Estimates for ideal, clean interfaces

Within estimated r²SCAN+rVV10, a cubic TmMg (110)/cubic PrMg₂ (110) stack is found to have a work of separation of 1.87 J/m².
Within estimated r²SCAN+rVV10, a hexagonal rhenium (101̄0)/rhombohedral KPrTe₂ (101̄4) stack (remark: this method failed a lab check: work of separation) is found to have a work of separation of 1.65 J/m².
P63/mmc Zr(10-11) on P3121 IrGe4(10-11) was studied in estimated r²SCAN+rVV10, where its work of separation equals 3.61 J/m².
Within estimated r²SCAN+rVV10, an orthorhombic SrSn (111)/tetragonal bismuth oxyselenide (101) stack (remark: this method failed a lab check: work of separation) is found to have a work of separation of 0.95 J/m².
a cubic tantalum (110)/orthorhombic CaAg (001) stack was studied in estimated r²SCAN+rVV10, where its work of separation equals 2.18 J/m².
a cubic Sr₃SnO (110)/cubic actinium (111) stack was studied in estimated r²SCAN+rVV10, where its work of separation equals 0.74 J/m².
Within estimated r²SCAN+rVV10, a cubic ZrRu (110)/hexagonal lanthanum (0001) stack is found to have a work of separation of 2.82 J/m².
a cubic iridium (100)/hexagonal niobium nitride (101̄2) stack was studied in estimated r²SCAN+rVV10, where its work of separation equals 5.59 J/m².
Within estimated r²SCAN+rVV10, a hexagonal molybdenum phosphide (0001)/monoclinic indium niobate (010) stack (remark: this method failed a lab check: work of separation) is found to have a work of separation of 2.49 J/m².
a cubic potassium sulfide (111)/orthorhombic AlGaN₂ (010) [wurtzite (10-10)] stack was studied in estimated r²SCAN+rVV10, where its work of separation equals 0.69 J/m².
Pm-3m FeRh(100) on Fm-3m Ba2MgWO6(100) was studied in estimated r²SCAN+rVV10 (remark: this method failed a lab check: work of separation), where its work of separation equals 3.7 J/m².
Within estimated r²SCAN+rVV10, Pm-3m Ni3Ge(110) on I4/mcm Zr2Si(101) is found to have a work of separation of 4.54 J/m².